These calculated values have been blurred a little, so none is exact.

The entry for orthorhombic perovskite YScO$_3$(100)/cubic PbTiO$_3$(110) records the approximate r²SCAN+rVV10 with HSE06 band edges E$_c$(YScO$_3$) - E$_c$(PbTiO$_3$) as 2.28 eV.
Note that the approximate r²SCAN+rVV10 with HSE06 band edges E$_c$(PtS$_2$) - E$_c$(MoSi$_2$N$_4$) for the PtS$_2$/MoSi$_2$N$_4$ vdW heterojunction is about -0.19 eV.
Result for the interface of GaAs grown on (110) germanium, approximate r2SCAN meta-GGA level, E$_c$(GaAs) - E$_c$(Ge): -0.07 eV.
Checked the approximate HSE06 hybrid DFT pairing energy for neutral defects (positive means attraction) for a pair made of a F atom occupying an O lattice site and a Ga atom occupying a Mg lattice site in rock salt MgO and got about 2.45 eV.
The predicted metastable (+1/0) thermodynamic transition level below the conduction band edge for a pair made of a S atom occupying a N lattice site and a F interstitial in wurtzite GaN, using approximate HSE06 hybrid DFT, is 2.8 eV.
Approximate r2SCAN meta-GGA predicts the energy change on moving the impurity from bulk silicon to the interface for Cu in an interfacial interstitial site of the Ge-on-Si(110) heterostructure (1.59×10¹⁴ per cm²) (remark: another sort of site lies lower) to be about 0.0 eV.
